Estimates for ideal, clean interfaces

crystal; method; remark; work of separation [J/m²]
LaRh(001) with a tetragonal MoO2(101) overlayer; estimated r²SCAN+rVV10; -; 2.59
Pd3Te2(110) with a ZrPtGe(001) overlayer; estimated r²SCAN+rVV10; -; 3.18
TiO2(101) [I4_1/amd] with an IrGe4(0001) overlayer; estimated r²SCAN+rVV10; this method failed a lab check: work of separation; 0.76
Fm-3m Al(100) on P21/c Ca3WO6(001); estimated r²SCAN+rVV10; this method failed a lab check: work of separation; 1.34
NiAl(110) with a bcc W(110) overlayer; estimated r²SCAN+rVV10; -; 4.57
Ca(001)/B-terminated TaB2(0001) interface; estimated r²SCAN+rVV10; this method has passed no lab check, and failed one on pairs that react; 2.93
cubic CdSe(110) with a ZnSe2(100) overlayer; estimated r²SCAN+rVV10; -; 0.41
NdGa2(0001) with a Zr3O(0001) overlayer; estimated r²SCAN+rVV10; -; 3.19
WSi2(001) with a BaPd(111) overlayer; estimated r²SCAN+rVV10; -; 2.32
Ca(110) with a RuAl(100) overlayer; estimated r²SCAN+rVV10; -; 3.01
Pd(001)/Ni2B(101) interface; estimated r²SCAN+rVV10; this method has passed no lab check, and failed one on pairs that react; 3.94
CdBr2(0001) [4H polytype] with a ScTe(10-10) overlayer; estimated r²SCAN+rVV10; this method failed a lab check: work of separation; 0.15
WC(11-20) with a CuMnAs(001) overlayer; estimated r²SCAN+rVV10; -; 3.65
NaCl(110) with a 1T'-MoTe2(001) overlayer; estimated r²SCAN+rVV10; this method failed a lab check: work of separation; 0.22
Au(110) with a Ti2C(100) overlayer; estimated r²SCAN+rVV10; -; 3.08
BaCu4S3(010) with a Pa(101) overlayer; estimated r²SCAN+rVV10; this method failed a lab check: work of separation; 1.96